According to ML-r2SCAN, the (001) face of Mn₃Nb₄Ga [I4/mmm] has a surface energy of 2.1 J/m2.
At the ML-r2SCAN level, the (010) face of ordered RhGe₀.₂₅Si₀.₇₅ [Pm] shows a surface energy of 1.8 J/m2.